Surrogate-model predictions

| Formula | Method | Remark | Work of separation [J/m²] |
|---|---|---|---|
| Li (100)/MgH2 (100) | ML-predicted r²SCAN+rVV10 | this method failed a lab check: work of separation | 0.6 |
| SrTiO3 (100)/IrP3 (100) | ML-predicted r²SCAN+rVV10 | - | 1.13 |